Approximate values from a learned model.

## Y2NiPdAl4 (No. 38)
ML-DFT (r2SCAN) results
real dielectric function ε_1(633 nm): -1.9

## BaRh2As2 (No. 139)
ML-DFT (r2SCAN) results
real dielectric function ε_1(633 nm): 3.3

## HfAu4Zn (No. 12)
ML-DFT (r2SCAN) results
real dielectric function ε_1(633 nm): 2.6

## La3In2Mg (No. 164)
ML-DFT (r2SCAN) results
real dielectric function ε_1(633 nm): -2.9

## Sm2Ir3Sb5 (No. 72)
ML-DFT (r2SCAN) results
real dielectric function ε_1(633 nm): 8.3

## Sc4GeSiSe2 (No. 119)
ML-DFT (r2SCAN) results
real dielectric function ε_1(633 nm): 5.1

## Sr2HoPd9 (No. 166)
ML-DFT (r2SCAN) results
real dielectric function ε_1(633 nm): -5.3

## Sc8FeCu2 (No. 12)
ML-DFT (r2SCAN) results
real dielectric function ε_1(633 nm): 0.9

## MoF (No. 62)
ML-r²SCAN+rVV10 results
real dielectric function ε_1(633 nm): 9.1

## Y2CuSn2 (C2/m)
ML-DFT (r2SCAN) results
real dielectric function ε_1(633 nm): 5.1

## Pt3Si4 (C2/m)
ML-r²SCAN+rVV10 results
real dielectric function ε_1(633 nm): -2.7

## Ta5Ni6Sn6 (Cm)
ML-DFT (r2SCAN) results
real dielectric function ε_1(633 nm): 16.1

## ZrY5Au6 (Cmmm)
ML-DFT (r2SCAN) results
real dielectric function ε_1(633 nm): -3.8

## CaIn5 (No. 71)
ML-DFT (r2SCAN) results
real dielectric function ε_1(633 nm): -30.4

## Y2Ta2Zn23Ni30Pt2 (No. 139)
ML-DFT (r2SCAN) results
real dielectric function ε_1(633 nm): -8.0

## TaTi2Au3 (Pm-3)
ML-DFT (r2SCAN) results
real dielectric function ε_1(633 nm): -3.8

## BaZn5Ge3 (Cmcm)
ML-DFT (r2SCAN) results
real dielectric function ε_1(633 nm): 14.1

## Mg4Ag3Al (I4/m)
ML-DFT (r2SCAN) results
real dielectric function ε_1(633 nm): -24.4

## HfRh2Ga5 (Pmm2)
ML-DFT (r2SCAN) results
real dielectric function ε_1(633 nm): 4.0

## Ta6Cu3Ni3Bi16 (No. 87)
ML-r²SCAN+rVV10 results
real dielectric function ε_1(633 nm): 4.0

## Fe5B2S (No. 140)
ML-DFT (r2SCAN) results
real dielectric function ε_1(633 nm): -0.7

## Tb6Ni2Hg (No. 71)
ML-DFT (r2SCAN) results
real dielectric function ε_1(633 nm): -3.5

## Zr4GeC2As (P-6m2)
ML-DFT (r2SCAN) results
real dielectric function ε_1(633 nm): 2.5

## La2Ag2GeSi (No. 187)
ML-DFT (r2SCAN) results
real dielectric function ε_1(633 nm): 1.6